Predictions of a model fitted to DFT for materials that may not exist (not first-principles results)

When tetragonal Ag<sub>2</sub>Co<sub>2</sub>La [I4/mmm] is calculated with ML-r²SCAN, the optical absorption per unit volume of a small spherical particle in water between 400 and 700 nm is 17.5 μm²/μm³.